Estimated by a model fitted to DFT

1. P4/mmm CoPt(100) on Pm-3n V3Sn(110): surrogate r2SCAN+rVV10 work of separation 5.69 J/m²
2. Fm-3m Co(100)/P2_1/m ZrTe3(001) interface: surrogate r2SCAN+rVV10 work of separation 1.46 J/m²
3. Be(0001) deposited on Ta-terminated TaB2(0001): surrogate r2SCAN+rVV10 (remark: this method has passed no lab check, and failed one on pairs that react) work of separation 4.52 J/m²
4. P6_3mc PbI2(0001)/F-43m AlAs(100) interface: surrogate r2SCAN+rVV10 work of separation 0.29 J/m²
5. P6/mmm TiB2(0001)/P4/mmm TiAl(110) interface: surrogate r2SCAN+rVV10 work of separation 5.03 J/m²
6. Pm-3m TmIn3(111)/P6/mmm NbB2(10-11) interface: surrogate r2SCAN+rVV10 work of separation 2.11 J/m²
7. P-3m1 Sc2C(01-11)/Immm Nb3B4(001) interface: surrogate r2SCAN+rVV10 work of separation 4.22 J/m²
8. P63/mmc Cr2AlC(0001) on Pm-3m LaSn3(100): surrogate r2SCAN+rVV10 work of separation 3.39 J/m²
9. Pm-3m ZrIr3(100)/Fm-3m Rh(111) interface: surrogate r2SCAN+rVV10 work of separation 5.36 J/m²
10. Cmcm BaPd(010) on Fm-3m CoSi2(110): surrogate r2SCAN+rVV10 work of separation 1.57 J/m²
11. P6_3/mmc NbSe2(0001)/Pm-3m Ti3AlN(100) interface: surrogate r2SCAN+rVV10 work of separation 1.93 J/m²
12. P4/mmm FePt(001) on R-3m CaCN2(01-12): surrogate r2SCAN+rVV10 (remark: this method failed a lab check: work of separation) work of separation 1.21 J/m²
13. I4/mcm Ta2Ni(110)/Pm-3m TbZn(100) interface: surrogate r2SCAN+rVV10 work of separation 4.02 J/m²
14. Pnnm Pd2B(101)/I4/mmm In(101) interface: surrogate r2SCAN+rVV10 work of separation 2.19 J/m²
15. Cr(110) deposited on NiSi(210): surrogate r2SCAN+rVV10 (remark: this method has passed no lab check, and failed one on pairs that react) work of separation 3.67 J/m²
16. Cmce CoGe2(110)/P-3m1 TiS2(0001) interface: surrogate r2SCAN+rVV10 (remark: this method failed a lab check: work of separation) work of separation 1.25 J/m²